Estimated by a model fitted to DFT

Formula	Symmetry	System	Functional	Remark	Result
4H-SiC	P6$_{3}$mc	Hf$_{Si}$–Pt$_{Si}$ pair	ML-predicted HSE06 hybrid DFT	-	binding energy of the complex (isolated defects minus complex) for Hf$_{Si}^{0}$ + Pt$_{Si}^{-}$ -> (Hf$_{Si}$-Pt$_{Si}$)$^{-}$ 0.18 eV
monoclinic Ga$_{2}$O$_{3}$	-	Ba$_{Ga}$–Be$_{Ga}$ pair	ML-estimated HSE06 hybrid DFT	shallow levels aren't counted	(+/0) donor level below the conduction band 3.21 eV
zinc-blende InP	-	Co$_{i}$–Cr$_{i}$ pair	surrogate HSE06 hybrid DFT	-	binding energy of the complex (isolated defects minus complex) for neutral pair from neutral constituents 0.4 eV
sapphire (Al$_{2}$O$_{3}$)	-	Cl$_{O}$–W$_{Al}$ pair	ML-estimated HSE06 hybrid DFT	-	binding energy of the complex (isolated defects minus complex) for Cl$_{O}^{+}$ + W$_{Al}^{3+}$ -> (Cl$_{O}$-W$_{Al}$)$^{4+}$ -1.09 eV
HfSiO$_{4}$	I4$_{1}$/amd	La$_{Hf}$–Zr$_{Hf}$ pair	surrogate HSE06 hybrid DFT	-	binding energy of the complex (isolated defects minus complex) for neutral pair from neutral constituents 0.01 eV
bixbyite Sc$_{2}$O$_{3}$	-	K$_{Sc}$–La$_{Sc}$ pair	ML-estimated HSE06 hybrid DFT	-	binding energy of the complex (isolated defects minus complex) for K$_{Sc}^{+}$ + La$_{Sc}^{0}$ -> (K$_{Sc}$-La$_{Sc}$)$^{+}$ 0.29 eV
InGaZnO4	P2/m	Li on Ga's site next to Sc on In's site, an ordered alloy	ML-predicted HSE06 hybrid DFT	shallow levels aren't counted	(0/-) acceptor level above the valence band 0.78 eV
wurtzite BeO	P63mc	interstitial Co next to interstitial H	estimated HSE06 hybrid DFT	-	binding energy of the complex (isolated defects minus complex) for Co$_{i}^{+}$ + H$_{i}^{-}$ -> (Co$_{i}$-H$_{i}$)$^{0}$ 1.51 eV
monoclinic ZrO2	P21/c	Sc on Zr's site next to interstitial Cl	estimated HSE06 hybrid DFT	-	binding energy of the complex (isolated defects minus complex) for Sc$_{Zr}^{-}$ + Cl$_{i}^{0}$ -> (Sc$_{Zr}$-Cl$_{i}$)$^{-}$ 0.34 eV
HfO2	Pca21	S on O's site next to interstitial Be	estimated HSE06 hybrid DFT	shallow levels aren't counted	(6+/4+) transition level above the valence band 1.08 eV
wurtzite GaN	P6$_{3}$mc	Ba$_{Ga}$–Y$_{Ga}$ pair	ML-predicted HSE06 hybrid DFT	-	binding energy of the complex (isolated defects minus complex) for neutral pair from neutral constituents 0.12 eV
diamond (C)	-	Ru$_{C}$–Cl$_{i}$ pair	ML-estimated HSE06 hybrid DFT	-	binding energy of the complex (isolated defects minus complex) for p-type limit, E$_{F}$ = E$_{v}$ -0.88 eV